A fitted model's guesses for possibly hypothetical materials

CaB2S4 (P21/c), B on S's site, in the growth that favours it most by ML-r2SCAN with HSE06 band edges (remark: further charges may be stable) → E_form (EF at midgap) 3.2 eV
O4 Ti1 Zn2 (Imma), F substituting for O (F(O)) by an ML model of the study of a defect (r2SCAN, against HSE06's band edges, with one trapped carrier's self-interaction removed) (remark: further charges may be stable) → E_f(defect) at EF = (EV + EC)/2 for the most favorable chemical potentials -1.0 eV
S2 Sb1 Tl1 (P-1), Tl vacancy (V(Tl)) by an ML model of the study of a defect (r2SCAN+rVV10, against HSE06's band edges, with one trapped carrier's self-interaction removed) (remark: further charges may be stable) → E_f(defect) at EF = (EV + EC)/2 for the most favorable chemical potentials 0.1 eV
Ga1 Te1 (P63/mmc), O substituting for Te (O(Te)), in the growth regime where the defect forms most readily by ML-r2SCAN+rVV10 with HSE06 band edges (remark: further charges may be stable) → E_form (EF at midgap) 1.4 eV